Rough figures, taken from calculations and perturbed at random

Ta on the Hf sublattice immediately neighbouring one Zr atom in place of a host Hf atom in HfO2 [Pca21] was studied in approximate HSE06, where its complex binding energy, Ta_Hf(-1) + Zr_Hf(0) → Ta_Hf–Zr_Hf(-1) equals 0.05 eV.
Within approximate HSE06, the C_As-N_As complex in ZB GaAs is found to have a binding energy in the neutral charge state of -0.28 eV.